Values estimated by a neural network for materials that may not exist.

tetragonal Mo1 Nb14 Rh1 (No. 123) was studied in ML-DFT (r2SCAN), where its ΔHf (incl. SOC) equals -0.10 eV atom⁻¹. hexagonal F1 O1 Tl3 (No. 194) was studied in ML-r2SCAN+rVV10, where its ΔHf (incl. SOC) equals -1.07 eV atom⁻¹.